{"compound": "RbYIn4I8", "space_group": "P1", "method": "ML-r2SCAN", "electronic permittivity by r2SCAN": 5.21}
{"compound": "rhombohedral HfP₂Se₆", "space_group": "R3", "method": "ML-HSE06", "electronic permittivity": 6.72}
{"compound": "cubic O₈RaSTe₂", "space_group": "Fm-3m", "method": "ML-HSE06", "electronic permittivity": 3.73}
{"compound": "monoclinic AsCsO₄Pb", "space_group": "P2₁/m", "method": "ML-r2SCAN", "electronic permittivity by r2SCAN": 3.19}
{"compound": "orthorhombic Ca₃Li₆Nb₂O₁₁", "space_group": "Pmma", "method": "ML-r2SCAN", "electronic permittivity": 3.58}
{"compound": "trigonal Al₂As₂Cs₂O₇", "space_group": "P-3m1", "method": "ML-HSE06", "electronic permittivity": 2.73}
{"compound": "monoclinic Ho₂MgO₄", "space_group": "C2/m", "method": "ML-HSE06", "electronic permittivity": 3.48}
{"compound": "triclinic C₇H₇N₅O₃", "space_group": "P-1", "method": "ML-HSE06", "electronic permittivity": 2.94}
{"compound": "orthorhombic BeCsS₃V", "space_group": "C222₁", "method": "ML-r2SCAN and r2SCAN+rVV10", "electronic permittivity": 5.53}
{"compound": "tetragonal CsFe₃H₆O₁₄S₂", "space_group": "P4₂nm", "method": "ML-r2SCAN+U and HSE06", "electronic permittivity": 3.04}
{"compound": "Sr4Ta2Mn2ZnN8", "space_group": "P21/c", "method": "ML-HSE06", "electronic permittivity": 5.56}
{"compound": "monoclinic AlLi₇Nb₂O₁₀", "space_group": "P2/c", "method": "ML-r2SCAN", "electronic permittivity": 3.73}
{"compound": "tetragonal LaOSe₂Y", "space_group": "P4/nmm", "method": "ML-HSE06", "electronic permittivity": 6.16}
{"compound": "monoclinic CCs₃O₇PSn", "space_group": "P2₁", "method": "ML-HSE06", "electronic permittivity": 2.58}
{"compound": "TiSb2Se7", "space_group": "P21/c", "method": "ML-r2SCAN", "electronic permittivity": 11.4}
{"compound": "BaPbLa2Ga2O8", "space_group": "P-1", "method": "ML-r2SCAN", "electronic permittivity by r2SCAN": 4.21}